ML estimates for possibly hypothetical materials:

We ran ML-r²SCAN+rVV10 on bilayer Nb3ISe7 (remark: this method failed a lab check) and found that its work of separation is 0.32 J/m^2.
When the LaBr<sub>2</sub> homobilayer is calculated with ML-r²SCAN+rVV10 (remark: this method failed a lab check), the work of separation is 0.20 J/m^2.
We ran ML-r²SCAN+rVV10 on 2L-CuBiAs<sub>2</sub>Se<sub>6</sub> (SG 148) (remark: this method failed a lab check) and found that its work of separation is 0.30 J/m^2.
We ran ML-r²SCAN+rVV10 on the Nb<sub>2</sub>CuSe<sub>4</sub> homobilayer (remark: this method failed a lab check) and found that its work of separation is 0.40 J/m^2.
When bilayer SrHCl is calculated with ML-r²SCAN+rVV10 (remark: this method failed a lab check), the work of separation is 0.37 J/m^2.
When the Cr<sub>3</sub>S<sub>4</sub> homobilayer is calculated with ML-r²SCAN+rVV10 (remark: this method failed a lab check), the work of separation is 0.37 J/m^2.
We ran ML-r²SCAN+rVV10 on the Nb<sub>2</sub>PtSe<sub>6</sub> homobilayer (remark: this method failed a lab check) and found that its work of separation is 0.35 J/m^2.
When the CrCuP<sub>2</sub>Se<sub>6</sub> homobilayer is calculated with ML-r²SCAN+rVV10 (remark: this method failed a lab check), the work of separation is 0.27 J/m^2.
We ran ML-r²SCAN+rVV10 on bilayer Sr3Fe2O5Br2 (remark: this method failed a lab check) and found that its work of separation is 0.32 J/m^2.
When the BiCl<sub>3</sub> homobilayer is calculated with ML-r²SCAN+rVV10 (remark: this method failed a lab check), the work of separation is 0.19 J/m^2.
We ran ML-r²SCAN+rVV10 on the As<sub>2</sub>Te<sub>2</sub>S homobilayer (remark: this method failed a lab check) and found that its work of separation is 0.33 J/m^2.
We ran ML-r²SCAN+rVV10 on the Ni(OH)<sub>2</sub> homobilayer (remark: this method failed a lab check) and found that its work of separation is 0.64 J/m^2.